Surrogate-model predictions

compound & theory & remark & interfacial work of separation [J m⁻²] \\
\hline
Fe(110) (Im$\bar{3}$m)/ZrRh$_3$(100) (Pm$\bar{3}$m) interface & ML-estimated r2SCAN+rVV10 & - & 4.49 \\
DyH$_2$(110) (Fm$\bar{3}$m)/YAg(110) (Pm$\bar{3}$m) interface & ML-estimated r2SCAN+rVV10 & - & 1.83 \\
Na$_2$PtO$_2$(011) (Immm)/MgV$_2$O$_6$(001) (C2/m) interface & ML-estimated r2SCAN+rVV10 & - & 0.87 \\
I4/mcm Ta2Ni(211) on I4/mcm Ba3SiO5(110) & ML-estimated r2SCAN+rVV10 & this method failed a lab check: work of separation & 1.81 \\